Estimated by a model fitted to DFT

[ML-estimated r2SCAN+rVV10] HgCdTe2 (001) [zincblende (100)] grown on KHgF3 (100): work of separation = 0.72 J/m²
[ML-estimated r2SCAN+rVV10] NbIr (100) grown on YbIn (110): work of separation = 3.4 J/m²
[ML-estimated r2SCAN+rVV10] I41/amd YSi2(001) on Fm-3m Co2MnGe(110): work of separation = 3.34 J/m²
[ML-estimated r2SCAN+rVV10] Pd (111) grown on Y4C5 (110): work of separation = 3.32 J/m²
[ML-estimated r2SCAN+rVV10] P63/mmc Ru(10-11) on I4/mcm Mo5Si3(100): work of separation = 5.2 J/m²
[ML-estimated r2SCAN+rVV10] IrGe4 (10-11) grown on ZnCl2 (110) (remark: this method failed a lab check: work of separation): work of separation = 0.41 J/m²
[ML-estimated r2SCAN+rVV10] Au (111) grown on cubic CdS (111)B (remark: this method failed a lab check: work of separation): work of separation = 0.79 J/m²
[ML-estimated r2SCAN+rVV10] Ti2GaN (0001) grown on TmMg (100): work of separation = 3.09 J/m²